Neural-network predictions.

When Sc$_{4}$CoSr$_{3}$O$_{10}$ in Pca2$_{1}$ is calculated with ML-r²SCAN+U, the magnetic polarization J is 0.008 T.
When Ge$_{9}$H$_{16}$Te$_{4}$ in P$\bar{1}$ is calculated with ML-r²SCAN+rVV10 shifted to the HSE06 gap, the optical constant n at 589 nm is 2.85.
When BaTaF6 in R-3m is calculated with ML-DFT (r2SCAN), the predicted derivative of the band gap with respect to ln V is -0.11 eV.
When strontium metaniobate in Pbcn is calculated with ML-DFT (r2SCAN), the predicted derivative of the band gap with respect to ln V is -0.65 eV.